Estimates for ideal, clean interfaces

| Crystal | Theory | Remark | Result |
|---|---|---|---|
| CaMg2Bi2 (0001) [P-3m1]/InP (111)A [F-43m] | ML-r2SCAN+rVV10 | - | interface separation energy 1 J/m^2 |
| ScPt3 (110) [Pm-3m]/Hf (0001) [P63/mmc] | ML-r2SCAN+rVV10 | - | interface separation energy 6 J/m^2 |
| Cmcm ZrSi2(010) on R-3m RbNdO2(0001) | ML-r2SCAN+rVV10 | this method failed a lab check: work of separation | interface separation energy 0.6 J/m^2 |
| Co2AlSi2 (0001) [P-3m1]/Ni3N (0001) [P6322] | ML-r2SCAN+rVV10 | - | interface separation energy 4.3 J/m^2 |
| Pnma Sb2S3(100) on Fm-3m BaO(100) | ML-r2SCAN+rVV10 | - | interface separation energy 0.4 J/m^2 |
| Zr2Si (001) [I4/mcm]/Rh (100) [Fm-3m] | ML-r2SCAN+rVV10 | - | interface separation energy 5.4 J/m^2 |
| Cu2GeTe3 (010) [Imm2]/YNi2 (111) [Fd-3m] | ML-r2SCAN+rVV10 | - | interface separation energy 2.5 J/m^2 |
| Ti(0001) on Sb2O3(100) (valentinite structure) | ML-r2SCAN+rVV10 | this method failed a lab check: a work of adhesion's change between two substrates | work of interfacial separation per unit area 3.8 J/m^2 |
| Cu3Au (100) [Pm-3m]/MoO2 (101) [P42/mnm] | ML-r2SCAN+rVV10 | - | interface separation energy 2 J/m^2 |
| Sc2C (0001) [P-3m1]/SrY2O4 (100) [Pnma] | ML-r2SCAN+rVV10 | this method failed a lab check: work of separation | interface separation energy 1.1 J/m^2 |
| ScAl3 (111) [Pm-3m]/NbIr (101) [P4/mmm] | ML-r2SCAN+rVV10 | - | interface separation energy 4.2 J/m^2 |
| ThTe (110) [Pm-3m]/La2BiO2 (103) [I4/mmm] | ML-r2SCAN+rVV10 | - | interface separation energy 1.2 J/m^2 |